NbIBr2Cl in C2/m by ML-HSE06 → estimated E_gap 1.8 eV
GdZnIn2O6 in P-1 by ML-HSE06 → estimated E_gap 1.7 eV
Rh in Im-3m, dilute Cu solute by ML-r2SCAN → solution energy E_sol (elemental solute reference) 0.3 eV
ordered In0.75Ga0.25P in P-43m, Zn replacing In (Zn_In) by ML-HSE06 (remark: further charges may be stable) → (0/1-) charge transition level above the VBM 0.0 eV
BaSrMgIn2 in C2 by ML-r2SCAN → ΔHf -0.5 eV per atom
YGaN2 in Pna21, (210) surface by ML-r2SCAN → ionization potential (IP) 3.8 eV
Zn2Pb3O8 in C2/m by ML-r2SCAN → total (electronic + ionic) dielectric constant 15
fcc copper, Ge in dilute solid solution by ML-r2SCAN → solution energy E_sol (elemental solute reference) 0.1 eV
aluminum orthotantalate (AlTaO4) in C2/m by ML-HSE06, on the structure from r²SCAN+U → ε∞ (HSE06) 3.5
amorphous HfO2/InNb interface, with 4.5 interfacial O atoms per nm² by ML-r2SCAN (remark: a learned potential made the glass) → unrelaxed work of separation 2.4 J m-2
tetragonal ZnGeAs2(110)/monoclinic TaON(11-1) heterojunction by ML-r²SCAN+rVV10 with HSE06 band edges → valence band discontinuity ΔEv (positive if higher in ZnGeAs2) 2.3 eV
Lu2Zr2O7 in C2/m, (11-1) surface, from the bulk band edges by ML-r2SCAN → ionization potential (IP) 7.0 eV
amorphous Al37Ba31Si18La14 oxide by ML-r²SCAN+rVV10 (remark: a learned potential made the glass) → elastic modulus 65 GPa
film of trigonal Te(10-10) on orthorhombic SrBi2Ta2O9(100) by ML-r²SCAN+rVV10 (remark: this method failed a lab check) → work of separation W_sep 0.3 J m-2
Sr2VN3 in C2/c, (001) surface, from the bulk band edges by ML-r2SCAN → ionization potential (IP) 4.2 eV
a-Si22.6Al13.5Y1.5O51.8N10.6 by an ML model of a learned potential → mass per unit volume 2.7 g/cc